Surrogate-model predictions

ML-r2SCAN+rVV10 gives ScPt(110)/TaNi<sub>3</sub>(100) a work of separation of 3.68 J/m².

ML-r2SCAN+rVV10 gives FeAl<sub>6</sub>(001)/β-W(111) a work of separation of 5.12 J/m².

ML-r2SCAN+rVV10 gives AgLaOS(001)/KH(110) a work of separation of 1.27 J/m².

ML-r2SCAN+rVV10 predicts that SiC(110) [F-43m]/Ag<sub>2</sub>BaS<sub>2</sub>(0001) has a work of separation of 1.23 J/m².

ML-r2SCAN+rVV10 gives Im-3m K(111) on Pm-3m AuZn(100) a work of separation of 1.29 J/m².

ML-r2SCAN+rVV10 predicts that Fd-3m YRh2(100) on I4/mmm TiGa3(112) has a work of separation of 3.55 J/m².

ML-r2SCAN+rVV10 predicts that Au(100)/YCu<sub>5</sub>(10-10) has a work of separation of 3.29 J/m².

ML-r2SCAN+rVV10 predicts that Bi<sub>3</sub>Se<sub>4</sub>(0001)/YCo<sub>5</sub>(0001) has a work of separation of 2.1 J/m².

ML-r2SCAN+rVV10 predicts that Ni<sub>2</sub>Ge(001)/Lu<sub>2</sub>O<sub>3</sub>(110) (remark: this method failed a lab check: work of separation) has a work of separation of 2.12 J/m².

ML-r2SCAN+rVV10 gives Pb(111) in contact with caesium chloride-structured RuSi(110) (remark: this method has passed no lab check, and failed one on pairs that react) a work of separation of 1.52 J/m².

ML-r2SCAN+rVV10 gives I4/mcm Ta2B(101) on Fm-3m Ca(100) a work of separation of 2.3 J/m².

ML-r2SCAN+rVV10 gives Bi(0001) in contact with SiO<sub>2</sub>(100) (rutile type) (remark: this method failed a lab check: a work of adhesion's change between two substrates) a work of separation of 0.28 J/m².

ML-r2SCAN+rVV10 gives Pd(111) in contact with zircon-structured ZrSiO<sub>4</sub>(100) (remark: this method failed a lab check: a work of adhesion's change between two substrates) a work of separation of 1 J/m².

ML-r2SCAN+rVV10 predicts that Sb<sub>2</sub>Te<sub>2</sub>Se(0001)/NiTiO<sub>3</sub>(0001) has a work of separation of 0.62 J/m².

ML-r2SCAN+rVV10 gives InN(10-10)/SrS<sub>2</sub>(112) a work of separation of 1.76 J/m².

ML-r2SCAN+rVV10 predicts that TaB(001)/LiGa(100) has a work of separation of 2.81 J/m².

ML-r2SCAN+rVV10 predicts that KH(100)/AlP(110) has a work of separation of 0.53 J/m².

ML-r2SCAN+rVV10 predicts that TaP(101)/MoSe<sub>2</sub>(0001) (remark: this method failed a lab check: work of separation) has a work of separation of 0.47 J/m².

ML-r2SCAN+rVV10 gives P-31m Ta2N(0001) on Pm-3m NbRh3(111) a work of separation of 5.74 J/m².

ML-r2SCAN+rVV10 predicts that RuAl(110) in contact with TiO2-terminated cubic perovskite-structured SrTiO<sub>3</sub>(001) (remark: this method failed a lab check: a work of adhesion's change between two substrates) has a work of separation of 1.69 J/m².

ML-r2SCAN+rVV10 gives FeAl<sub>3</sub>Si<sub>2</sub>(001)/HgPo(110) a work of separation of 1.95 J/m².

ML-r2SCAN+rVV10 predicts that P4/nmm CuMnAs(100) on P4/nmm SnO(001) (remark: this method failed a lab check: work of separation) has a work of separation of 0.76 J/m².

ML-r2SCAN+rVV10 gives MoP<sub>2</sub>(010)/ZnSnF<sub>6</sub>(01-12) (remark: this method failed a lab check: work of separation) a work of separation of 0.52 J/m².

ML-r2SCAN+rVV10 predicts that CoAl(110)/Hf<sub>5</sub>Al<sub>3</sub>N(10-10) has a work of separation of 3.73 J/m².